Estimated by a model fitted to DFT

crystal & method & remark & interfacial work of separation [J/m2] \\
\hline
P63/mmc Zn(0001) on P6/mmm YCu5(0001) & surrogate r2SCAN+rVV10 & - & 2.77 \\
cubic LaRu$_{2}$(111) deposited on cubic ScB$_{12}$(111) & surrogate r2SCAN+rVV10 & - & 4.87 \\
Mo-terminated Mo$_{2}$B(001)–Ir(001) interface & surrogate r2SCAN+rVV10 & this method has passed no lab check, and failed one on pairs that react & 6.32 \\
hexagonal ZrB$_{2}$(10$\bar{1}$1) deposited on hexagonal Tm(0001) & surrogate r2SCAN+rVV10 & - & 3.34 \\
hexagonal NbN(10$\bar{1}$1) deposited on hexagonal NiSb(10$\bar{1}$0) & surrogate r2SCAN+rVV10 & - & 2.47 \\
fcc Ni(111) deposited on cubic ScPt$_{3}$(100) & surrogate r2SCAN+rVV10 & - & 4.04 \\
η′-Cu$_{6}$Sn$_{5}$(100) deposited on zinc-blende BeTe(110) & surrogate r2SCAN+rVV10 & this method failed a lab check: work of separation & 0.59 \\
hexagonal VB$_{2}$(10$\bar{1}$1) deposited on orthorhombic ScAlN$_{2}$(100) [wurtzite (11-20)] & surrogate r2SCAN+rVV10 & this method failed a lab check: work of separation & 1.82 \\